Surrogate-model predictions

Task: estimate the surrogate r2SCAN+rVV10 result for the cubic GaN(110)/rhombohedral CaCN$_2$(01$\bar{1}$2) interface.
Answer: work of separation 1 J m-2